# Estimates from a network trained on simulations for materials that may not exist

YHF2 (P21/m) | ML-r2SCAN | bulk modulus: 94 GPa
(001) Mo2SiO5 surface (C2/m), from the bulk band edges | ML-r2SCAN | ionization potential: 5.53 eV
C3H10BiI (P2_1/m) | ML-r2SCAN+rVV10 | mean electron effective mass: 1.04 electron masses
a-Al–Mg–Si–O (18.4 at.% Al, 16.3 at.% Mg, 7.1 at.% Si and 58.2 at.% O) | ML-r2SCAN with HSE06's shift (remark: a learned potential made the glass; this method failed a lab check) | predicted Tauc gap: 5.31 eV
Al5Sc2Mg2La3 (P4_2/mnm) | ML-r2SCAN, quasi-harmonic to first order | mean linear thermal expansion at 300 K by r2SCAN: 12.4 10⁻⁶/K
a-GaGeS (atomic ratio Ga:Ge:S = 15:31:54) | ML-r2SCAN+D3 (remark: a learned potential made the glass) | formation energy: -0.35 eV/atom
Bi3Rh3Nb2Mg (Cc), Vac_Bi | ML-DD-RSH-CAM (remark: further charges may be stable) | transition level above valence band (+1/0): 0.41 eV
Al(111) in contact with PbWO4(101) | ML-r2SCAN+rVV10 (remark: this method failed a lab check) | work of separation: 0.56 J/m²
α-FeSi2 on β-Ga2O3(100) | ML-r2SCAN with HSE06 band edges (remark: this method failed a lab check) | electron barrier: 0.26 eV
Ag5SrGe2 (Immm) | ML-r2SCAN | formation energy: -0.13 eV per atom
(100) Zn surface (P4_132) | ML-r2SCAN+rVV10 | work function: 4.31 eV
ZrAuN (Pmmn) | ML-r2SCAN | plasma frequency: 3.92 eV
(110) Pt2Si surface (Pnnm) | ML-r2SCAN | surface energy: 1.46 J/m²
junction between In0.1875Al0.0625Ga0.75As and In0.25Al0.75As0.75Sb0.25, (001) orientation, at the in-plane lattice constant of InP | ML-HSE06 + spin-orbit coupling (remark: this method failed a lab check) | electron barrier from the first layer into the second: 0.74 eV
(111) Fe5VTi4 surface (P4/mmm) | ML-r2SCAN | work function: 3.93 eV
C14H20O3S (C2), S interstitial migration, ion charge: 2, path: the easiest | ML-HSE06 on a learned potential's paths | migration barrier: 0.69 eV
body-centered cubic W, dilute Pt impurity | ML-r2SCAN | heat of solution from its element: 0.93 eV
ordered Li1.5K0.5CeSe3 (C2/m) | ML-HSE06 | predicted band gap: 1.91 eV
a-Zr–Hf–Ba–Sn–O (26.4 at.% Zr, 4.1 at.% Hf, 2.7 at.% Ba, 1 at.% Sn and 65.8 at.% O) | ML-r2SCAN+rVV10 (remark: a learned potential made the glass) | formation energy: -3.60 eV/atom
InScS2 (P2_1/m), absolute temperature 300 K | ML-r2SCAN+rVV10 | isotopically pure lattice thermal conductivity: 1.27 W/(m K)
tetragonal BaTe2(112) with an orthorhombic SrHfO3(001) overlayer | ML-r2SCAN+rVV10 with HSE06 band edges | valence offset (film less substrate): -3.19 eV
a-Y–Li–O–N (41.9 at.% Y, 5.7 at.% Li, 25.7 at.% O and 26.7 at.% N) | ML-r2SCAN (remark: a learned potential made the glass) | static dielectric constant: 20.4
(01-111) LaLiO2 surface (R-3m) | ML-r2SCAN | surface energy: 0.58 J/m²
a-Si–Sr–Zr–O (18.2 at.% Si, 13.6 at.% Sr, 6.1 at.% Zr and 62.1 at.% O) | ML-r2SCAN+rVV10 (remark: a learned potential made the glass) | formation energy: -3.26 eV/atom
junction between β-(InxGa1−x)2O3 (x = 0.125) and β-Al1.25In0.25Ga0.5O3, (−201) orientation, at the in-plane lattice constant of β-Al1.5Ga0.5O3 | an ML model of a dielectric-dependent hybrid + spin-orbit coupling (remark: this method failed a lab check) | electron barrier from the first layer into the second: 0.87 eV
InCs3I4 (Cmmm) | ML-r2SCAN+rVV10 | predicted band gap: 3.24 eV
Tl2SHI (P2_1/m) | ML-r2SCAN+rVV10 | mean electron effective mass: 0.33 electron masses
(110) ordered Mg0.5Cd0.5Te surface (Pmn2_1), from the bulk band edges | ML-r2SCAN+rVV10 | ionization potential: 5.83 eV
amorphous SiO2/HfO2 with an oxide layer of 75% Cs and 25% Ga | ML-r2SCAN (remark: a learned potential made the glass; this method failed a lab check; the HfO2 is largely crystalline) | threshold shift: -1.750 V
(001) In3Ag3Sr surface (Pmmn) | ML-RPBE | adsorption energy of O by RPBE: -0.13 eV
Pt2Pd9Sn2Sr3Cl3 (Immm) | ML-r2SCAN | predicted band gap: 0.00 eV
junction between In0.6875Al0.3125As0.75Sb0.25 and In0.6875Al0.3125As0.1875Sb0.8125, (001) orientation, at the in-plane lattice constant of In0.5625Ga0.4375P | ML-HSE06 + spin-orbit coupling (remark: this method failed a lab check) | hole barrier from the first layer into the second: -0.58 eV